# Values estimated by a neural network for real and hypothetical materials (not simulated directly)

Crystal; Space group; Case; Theory; Remark; Result
Hf2HgN; P63/mmc; (10-12) surface; ML-DFT-r2SCAN; -; surface energy per unit area 1.84 J/m2
Ba2Mg7UW9O30; Fm-3m, cubic; -; ML-DFT-HSE06; -; ΔHf -2.40 eV atom⁻¹
SmSnPt6; Fm-3m, cubic; -; ML-DFT-r2SCAN; 4f levels left out; estimated band gap Eg 0.00 eV
YZr3Sc18N19; P3m1, trigonal; -; ML-DFT-r2SCAN; -; ħω_p 3.25 eV